Estimates from a network trained on simulations for known or invented materials (not calculations)

* RbAgF5 (C2/c): ML-HSE06 estimated band gap 1.7 eV
* InP/AlAs0.25P0.75 grown on GaAs(001): ML-HSE06 + SOC (remark: this method failed a lab check) hole barrier from the first layer into the second 0.5 eV
* amorphous La34Y34Si23Zr9 oxynitride with 47% N: ML-r2SCAN+rVV10 (remark: a learned potential made the glass) formation energy -2.6 eV/atom
* GeNBr (P63/mmc), (0001) surface: ML-r2SCAN ionization potential 6.5 eV
* Na3Cr2GaRu2O14 (P-3m1): ML-r2SCAN (remark: without LO-TO splitting) top optical phonon 874 cm⁻¹
* triclinic Cd6Ge12HMg6P23 (P1): ML-HSEsol energy of formation -0.2 eV per atom
* In0.5Ga0.5As0.5Sb0.5/In0.8125Al0.1875As0.5Sb0.5 on InAs(001): ML-HSE06 + SOC (remark: this method failed a lab check) electron barrier from the first layer into the second 0.1 eV
* amorphous As13Te5Se82: ML-r2SCAN+D3 (remark: a learned potential made the glass) formation energy 0.1 eV/atom
* amorphous Zr0.44La0.39Si0.17O1.427N0.252: ML-r2SCAN+rVV10 (remark: a learned potential made the glass) Young's modulus 101 GPa
* monoclinic F16SeSr6 (C2/c): ML-r2SCAN+rVV10 energy of formation -3.7 eV per atom
* orthorhombic As3P (Pmm2), (110) surface: ML-RPBE adsorption energy of O by RPBE 0.6 eV
* MgRh2O4 (P21/c), Rh on Mg's site: ML-r2SCAN+rVV10 with HSE06 band edges (remark: further charges may be stable) transition level above valence band (+1/0) 1.4 eV
* trigonal Ga6Mg6Pm4S21 (P-3m1): ML-r2SCAN hole mass 2.0 m_e
* Li2Bi4O7 (P-1): ML-r2SCAN electronic permittivity by r2SCAN 4.7
* amorphous 37.9Ta2O5-45.5TiO2-16.6HfO2 (mol%): ML-r2SCAN+rVV10 (remark: a learned potential made the glass) formation energy -3.2 eV/atom
* PbTiO3 (100) (Pm-3m)/SnSe2 (0001) (P-3m1): ML-r2SCAN+rVV10 with HSE06 band edges valence offset (film less substrate) 0.4 eV
* KTaO3/La0.5Y0.5ScO3 on LaGaO3(001): an ML model of a dielectric-dependent hybrid + SOC (remark: this method failed a lab check) hole barrier from the first layer into the second -0.2 eV
* K3ScNp2Te6 (P2/c): ML-HSE06 estimated band gap 1.4 eV
* K(110) on Ti-ended Ti5Si3(10−11) (Mn5Si3 structure): ML-r2SCAN+rVV10 (remark: this method failed a lab check) work of separation 1.0 J/m²
* triclinic C14H24Br3CoN4 (P-1): ML-r2SCAN and r2SCAN+rVV10 static permittivity 4.1
* monoclinic Ag2In2Se3Te (C2), (101) surface: ML-r2SCAN surface energy 0.3 J/m²
* orthorhombic CeMg (Fdd2), (010) surface: ML-r2SCAN work function 3.2 eV
* triclinic Br3H13O2SeV12 (P-1): ML-HSE06 estimated band gap 2.1 eV
* monolayer BiOCl/Rh (110): ML-r2SCAN+rVV10 with HSE06 band edges (remark: this method failed a lab check) electron barrier -0.2 eV
* tetragonal AsO5Ta (P4/n), F-on-O substitution: ML-HSE06 (remark: further charges may be stable) transition level above valence band (+1/0) 4.5 eV
* Y3Ta5N9 (Cm): ML-r2SCAN bulk modulus 248 GPa
* HfCr4Al (F-43m): ML-r2SCAN plasma frequency 3.0 eV
* ZrCu3 (I4/mmm), (112) surface: an ML model of the study of adsorption in HSE06+D4 (starting from r2SCAN's structures) adsorption energy of C by HSE06+D4 2.0 eV
* amorphous 26.6La2O3-39.2SiO2-34.2ZnO (mol%): ML-r2SCAN (remark: a learned potential made the glass) static dielectric constant 16
* amorphous Ge70Mg19Al5Fe6 oxide: ML-r2SCAN+rVV10 (remark: a learned potential made the glass) formation energy -2.0 eV/atom
* LiMg3Ti4C8 (P3): ML-PBEsol + SOC resistivity at 300 K 35 μΩ cm
* Mg7Zr15TiNi16Sn2Sb7 (Fdd2): ML-r2SCAN (remark: without LO-TO splitting) top optical phonon 293 cm⁻¹